Estimates from a network trained on simulations for materials that may not exist

crystal	space group	case	method	remark	transition level above valence band (+1/0) [eV]
rubidium tungstate (Rb2WO4)	C2/m	point defect N_O	ML-HSE06	further charges may be stable	1.5
Be2Sn2As3P	C2	point defect V_As	ML-DD-RSH-CAM	further charges may be stable	0.6
KCdP3O9	Pnma	O vacancy	ML-DD-RSH-CAM	further charges may be stable	4.2
NaAlTeS	C2/c	point defect V_Al	ML-HSE06	further charges may be stable	1.0